According to ML-r2SCAN, GeO4Pt [P2_1/c, No. 14] has a me* of 0.69 m₀.

At the ML-r²SCAN+rVV10 level, MgBa3S4 [P-43m] shows a me* of 0.51 m₀.

At the ML-r2SCAN level, Ir2O21Se3Ta8 [R3m, No. 160] shows a me* of 1.49 m₀.

At the ML-r²SCAN+U+rVV10 level, C12H20BaN2O12 [P-1] shows a me* of 11.5 m₀.

At the ML-r²SCAN+rVV10 level, La4N2S3 [Pnma, No. 62] shows a me* of 1.05 m₀.

According to ML-r²SCAN+rVV10, C14H15Nb5O [P-1, No. 2] has a me* of 6.4 m₀.

At the ML-r2SCAN level, Sc4Se3SI2Cl2 [Cmm2] shows a me* of 1.47 m₀.

At the ML-r2SCAN level, Ag5F8Fe [I-4, No. 82] shows a me* of 0.84 m₀.